Surrogate-model predictions

| compound | theory | remark | work of separation [J/m²] |
|---|---|---|---|
| I-4 Zr3Te(100) on Cmcm CrB(010) | ML-estimated r²SCAN+rVV10 | - | 3.96 |
| orthorhombic PbBi$_{2}$S$_{4}$(001) with a monoclinic Nb$_{2}$Se$_{3}$(10-1) overlayer | ML-estimated r²SCAN+rVV10 | this method failed a lab check: work of separation | 0.42 |
| cubic lithium sulfide (111) with a tetragonal niobium phosphide (001) overlayer | ML-estimated r²SCAN+rVV10 | this method failed a lab check: work of separation | 1.45 |
| orthorhombic yttrium orthoaluminate (110) with a cubic TiIr$_{3}$(111) overlayer | ML-estimated r²SCAN+rVV10 | this method failed a lab check: work of separation | 1.82 |
| β-Co(111) with a rhombohedral Pt$_{2}$Te$_{3}$(0001) overlayer | ML-estimated r²SCAN+rVV10 | - | 1.54 |
| monoclinic arsenic telluride (100) with an orthorhombic neodymium orthoborate (100) overlayer | ML-estimated r²SCAN+rVV10 | - | 0.32 |
| cubic germanium telluride (100) with a body-centered cubic tungsten(100) overlayer | ML-estimated r²SCAN+rVV10 | this method failed a lab check: work of separation | 3.5 |
| Pm-3m NdCd(100) on R-3 BiI3(0001) | ML-estimated r²SCAN+rVV10 | this method failed a lab check: work of separation | 1.41 |